ML-DFT-r2SCAN gives CuLaPd2 [No. 62] a plasma energy ħω_p of 2.75 eV.